Machine-learning estimates, not calculations

| compound | symmetry | case | functional | binding energy (positive if they attract) (between neutral defects) [eV] |
|---|---|---|---|---|
| 4H-silicon carbide | P63mc | Mg-N pair (Mg_C–N_C) | ML-predicted HSE06 | 2.73 |
| monoclinic hafnium oxide | - | K-Si pair (K_Hf–Si_Hf) | ML-predicted HSE06 | 2 |